Properties predicted by machine learning for known or invented materials

ML-GW (G₀W₀@r2SCAN) run on orthorhombic Na3CrO3N (space group Pmn21) finished: predicted smallest direct gap including spin–orbit coupling (SOC) = 5.11 eV
ML-r2SCAN+U run on cubic Ca6MnO8 (space group Fm-3m), T = 300 K finished: coherence contribution to lattice thermal conductivity in percent = 4.7